Estimates, from a fitted model

Each compound, then its ML-estimated band gap [eV]
In₃Tb₂Na₁₁Se₁₃ is 2.35
Bi2Se0.05S2.95 is 1.22
Al₀.₀₂Bi₀.₉₈AgOS is 1.52
Hg₂GeTe₄ is 0.57
CsGaTe₁.₅S₀.₅ is 2.00
EuZn₂.₄Cd₀.₆P₃ is 1.16
SrCu₀.₄Au₁.₆S₂ is 2.29
Cu₂ZnSn₀.₇₂Ge₀.₂₈S₄ is 1.61
BaSc₀.₈Al₃.₂O₇ is 6.24
Ag₁.₉₃Cd₀.₉₈Ge₁.₀₀₉₄Si₀.₀₂₀₆Se₄ is 1.47
Pr₂As₄O₁₁ is 4.48
NaGeSb is 0.57
Sr₀.₈V₀.₂Cl₀.₈₃O₀.₁₅ is 1.07
LaKS₃ is 2.69
CdIn₂P₄Sn is 1.25
Ag₁.₉₉Na₀.₀₁MgGaF₇ is 4.56